# Machine-learning estimates for possibly hypothetical materials (not first-principles results)

ML-DFT-r2SCAN run on BaAgZnF₇ [P2₁/c, no. 14] finished: position of the strongest infrared absorption band = 446 1/cm
ML-DFT-r2SCAN run on LuAc₃O₆ [R3̄, no. 148] finished: position of the strongest infrared absorption band = 247 1/cm
ML-r²SCAN+U and HSE06 run on Co₃B₇O₁₃I [R3c, no. 161] finished: position of the strongest infrared absorption band = 1091 1/cm
ML-r²SCAN and HSE06 run on Lu3GaO6 [P1] finished: position of the strongest infrared absorption band = 336 1/cm
ML-DFT-r2SCAN run on MgRh₂ZrO₆ [R3, no. 146] finished: position of the strongest infrared absorption band = 532 1/cm
ML-DFT-r2SCAN run on Tb(OH)2F [P21/m] finished: position of the strongest infrared absorption band = 874 1/cm
ML-DFT-r2SCAN run on ordered Sn₁.₅Si₀.₅O₆P [P1, no. 1] finished: position of the strongest infrared absorption band = 1032 1/cm
ML-r²SCAN+U+rVV10 and HSE06 run on MgBr₃ [P1̄, no. 2] finished: position of the strongest infrared absorption band = 242 1/cm
ML-r²SCAN and HSE06 run on SrVCuNiO₈ [C2/m, no. 12] finished: position of the strongest infrared absorption band = 735 1/cm
ML-DFT-r2SCAN run on OsSeS [P2₁3, no. 198] finished: position of the strongest infrared absorption band = 320 1/cm
ML-DFT-r2SCAN run on spinel Co₂MnS₄ finished: position of the strongest infrared absorption band = 347 1/cm
ML-r²SCAN+rVV10 and r²SCAN run on InTeSe [P2₁/c, no. 14] finished: position of the strongest infrared absorption band = 143 1/cm
ML-r²SCAN+rVV10 and r²SCAN run on Na₂TiCl₆ [Fm3̄m, no. 225] finished: position of the strongest infrared absorption band = 315 1/cm
ML-r²SCAN+U and HSE06 run on V8Si3O16 [P-4m2] finished: position of the strongest infrared absorption band = 736 1/cm
ML-DFT-r2SCAN run on CaMn₂O₄ [Pnma, no. 62] finished: position of the strongest infrared absorption band = 446 1/cm
ML-r²SCAN+rVV10 and r²SCAN run on Cs₂SnCl₆ [Fm3̄m, no. 225] finished: position of the strongest infrared absorption band = 295 1/cm
ML-r²SCAN+rVV10 and r²SCAN run on Ga₂S₃ [I4₁md, no. 109] finished: position of the strongest infrared absorption band = 296 1/cm
ML-r²SCAN+rVV10 and r²SCAN run on ordered Cs₀.₅Rb₀.₅FeS₂ [Cmc2₁, no. 36] finished: position of the strongest infrared absorption band = 329 1/cm
ML-DFT-r2SCAN run on Sn₆O₇ [P2₁/m, no. 11] finished: position of the strongest infrared absorption band = 424 1/cm
ML-DFT-r2SCAN run on BaCu₂GeSnS₃ [P4/mmm, no. 123] finished: position of the strongest infrared absorption band = 211 1/cm
ML-r²SCAN+U and HSE06 run on Ca₂Mn₃NiO₈ [P2₁/m, no. 11] finished: position of the strongest infrared absorption band = 445 1/cm
ML-DFT-r2SCAN run on Y2Si4Sn2Se3O13 [P1] finished: position of the strongest infrared absorption band = 908 1/cm
ML-r²SCAN+rVV10 and r²SCAN run on AgPrCdTe₃ [Cmcm, no. 63] finished: position of the strongest infrared absorption band = 111 1/cm
ML-PBEsol+U run on Ba₃W₂O₇ [Fmmm, no. 69] finished: position of the strongest infrared absorption band = 458 1/cm